Wherever a method is named below, the value is a machine-learned estimate of what it would give, not a calculation or measurement. Some random noise has been added.

With surrogate DFT-r2SCAN, the segregation energy (best interface site versus semiconductor bulk, negative values favour pile-up) for one Cr atom in an interstitial position at the interface of Ge (001) with an overlayer of YSb (rock salt) (remark: an idealized interface) is about -1.49 eV.
Note on the Ir (111)-on-Pd2Si (0001) (Fe2P structure) interface carrying B at a coverage of 1/3 ML (remark: not checked against measurements): relaxed work of separation (impurity left on the energetically preferred surface) with surrogate DFT-r2SCAN is about 2.93 J m-2.
For the dopant segregation energy (best interface site relative to the semiconductor interior, negative if the interface is preferred) for a single Zr interstitial at the Si (001) face beneath a layer of Sn (remark: an idealized interface), the surrogate DFT-r2SCAN value is -2.0 eV.
Evaluating the cumulative binding energy for a single BiIn3V defect in α-germanium (remark: all defects neutral) with surrogate DFT-HSE06 gives 4.4 eV.
For the F-Na pair (FO–NaBe) in wurtzite BeO (P63mc, #186), the surrogate DFT-HSE06 binding energy (positive if they attract) (between neutral defects) is 7.3 eV.
With exchange and correlation described by surrogate DFT-HSE06, the total association energy (energy released when the vacancy and all dopants come together, all species neutral) for a cluster of one Sb and two P substituted next to a vacancy in diamond cubic Si (Fd-3m) is 5.2 eV.
For B at a site normally held by Si where Ca meets SiGe (001) (remark: an idealized interface), surrogate DFT-r2SCAN gives the segregation energy (minimum dopant energy over interface sites minus its energy within the semiconductor) as about 0.1 eV.
The separation energy per unit area (after relaxation, impurity kept on the side that minimizes the energy) obtained with surrogate DFT-r2SCAN for Bi (0001) deposited over 1.71 ML of H on Al2O3 (0001) (corundum structure) (remark: not checked against measurements) is 0.1 J m-2.
The short answer is that the surrogate DFT-r2SCAN dopant segregation energy (positive if the dopant prefers the semiconductor interior to every interface site) for S on a host lattice site located at the Si (111)/CoSi2 boundary (remark: an idealized interface) is about -1.8 eV.
The surrogate r2SCAN+rVV10 value of the film-substrate work of separation (including relaxation, with the impurity remaining on the surface where it is more stable) for the interface between TiN (001) and Mo-terminated Mo3Si (110) (A15 structure) containing Cl at an areal density of 12.9 nm^-2 (remark: this method has passed no lab check, and failed one on pairs that react) is about 2.0 J m-2.
